ML-r2SCAN+rVV10 gives melt-quenched amorphous Se<sub>0.71</sub>In<sub>0.18</sub>Si<sub>0.11</sub> (remark: a learned potential made the glass) a density of 4.51 g/cm³.
ML-r2SCAN+rVV10 predicts that melt-quenched amorphous Ti<sub>0.43</sub>Ge<sub>0.35</sub>Bi<sub>0.22</sub>O<sub>1.89</sub> (remark: a learned potential made the glass) has a density of 5.19 g/cm³.
ML-r2SCAN+rVV10 gives amorphous C53Hf47 oxide (remark: a learned potential made the glass) a density of 5.97 g/cm³.
ML-r2SCAN+rVV10 gives melt-quenched amorphous Ba<sub>0.5</sub>Te<sub>0.4</sub>W<sub>0.1</sub>O<sub>1.6</sub> (remark: a learned potential made the glass) a density of 5.39 g/cm³.
ML-r²SCAN predicts that a-Co<sub>0.6</sub>Hf<sub>0.18</sub>Si<sub>0.15</sub>B<sub>0.07</sub> (remark: a learned potential made the glass) has a density of 9.82 g/cm³.
ML-r2SCAN+rVV10 gives melt-quenched amorphous titanium zirconium silicon oxynitride (Ti<sub>0.68</sub>Zr<sub>0.17</sub>Si<sub>0.15</sub>O<sub>0.858</sub>N<sub>0.761</sub>) (remark: a learned potential made the glass) a density of 4.27 g/cm³.
ML-r2SCAN+rVV10 predicts that melt-quenched amorphous Ta<sub>0.52</sub>Mg<sub>0.35</sub>Si<sub>0.13</sub>O<sub>1.91</sub> (remark: a learned potential made the glass) has a density of 6.13 g/cm³.
ML-r2SCAN+rVV10 gives melt-quenched amorphous La<sub>0.49</sub>P<sub>0.35</sub>Si<sub>0.16</sub>O<sub>1.93</sub> (remark: a learned potential made the glass) a density of 4.64 g/cm³.
ML-r2SCAN+rVV10 gives melt-quenched amorphous B<sub>0.63</sub>Zn<sub>0.32</sub>Al<sub>0.05</sub>O<sub>1.34</sub> (remark: a learned potential made the glass) a density of 3.16 g/cm³.
ML-r²SCAN predicts that melt-quenched amorphous Fe<sub>0.48</sub>P<sub>0.37</sub>Ti<sub>0.09</sub>B<sub>0.06</sub> (remark: a learned potential made the glass) has a density of 5.90 g/cm³.
ML-r²SCAN gives amorphous Fe33Co53Si14 (remark: a learned potential made the glass) a density of 7.84 g/cm³.
ML-r2SCAN+rVV10 predicts that melt-quenched amorphous Si<sub>0.75</sub>Y<sub>0.25</sub>O<sub>1.88</sub> (remark: a learned potential made the glass) has a density of 3.03 g/cm³.
ML-r2SCAN+rVV10 gives melt-quenched amorphous silicon tungsten oxynitride (Si<sub>0.72</sub>W<sub>0.28</sub>O<sub>1.261</sub>N<sub>0.679</sub>) (remark: a learned potential made the glass) a density of 4.33 g/cm³.
ML-r²SCAN predicts that melt-quenched amorphous Zr<sub>0.45</sub>Si<sub>0.31</sub>P<sub>0.24</sub> (remark: a learned potential made the glass) has a density of 5.22 g/cm³.
ML-r2SCAN+rVV10 gives melt-quenched amorphous Na<sub>0.65</sub>Al<sub>0.16</sub>La<sub>0.13</sub>In<sub>0.06</sub>O<sub>0.85</sub> (remark: a learned potential made the glass) a density of 3.75 g/cm³.
ML-r2SCAN+rVV10 predicts that melt-quenched amorphous Ta<sub>0.55</sub>La<sub>0.45</sub>O<sub>2.05</sub> (remark: a learned potential made the glass) has a density of 7.29 g/cm³.
ML-r2SCAN+rVV10 predicts that amorphous Nb74Ti13Zn13 oxide (remark: a learned potential made the glass) has a density of 4.39 g/cm³.
ML-r2SCAN+rVV10 gives melt-quenched amorphous Bi<sub>0.85</sub>Nb<sub>0.15</sub>O<sub>x</sub> (remark: a learned potential made the glass) a density of 7.90 g/cm³.
ML-r2SCAN+rVV10 predicts that melt-quenched amorphous Si<sub>0.6</sub>Al<sub>0.22</sub>Zn<sub>0.18</sub>O<sub>1.71</sub> (remark: a learned potential made the glass) has a density of 2.77 g/cm³.
ML-r2SCAN+rVV10 gives amorphous C59Bi32La9 oxide (remark: a learned potential made the glass) a density of 5.81 g/cm³.
ML-r2SCAN+rVV10 predicts that melt-quenched amorphous As<sub>0.69</sub>Sc<sub>0.17</sub>Ge<sub>0.14</sub> (remark: a learned potential made the glass) has a density of 4.71 g/cm³.
ML-r2SCAN+rVV10 gives amorphous Ti71Na29 oxide (remark: a learned potential made the glass) a density of 3.59 g/cm³.
ML-r2SCAN+rVV10 predicts that melt-quenched amorphous silicon tantalum oxynitride (Si<sub>0.7</sub>Ta<sub>0.3</sub>O<sub>0.86</sub>N<sub>0.86</sub>) (remark: a learned potential made the glass) has a density of 4.92 g/cm³.
ML-r2SCAN+rVV10 predicts that amorphous As22Ge3Se72S3 (remark: a learned potential made the glass) has a density of 4.26 g/cm³.